formula & symmetry & functional & remark & result \\
\hline
Al0.8Hf0.2O0.97N0.42/gallium nitride heterojunction & - & ML-r²SCAN with hybrid band edges & a learned potential made the glass; this method failed a lab check & conduction band offset (Al0.8Hf0.2O0.97N0.42 relative to GaN) 1.82 eV \\
rhombohedral BaFe3(BO3)4 & R32 & ML-r²SCAN+U & - & plasma frequency 0.73 eV \\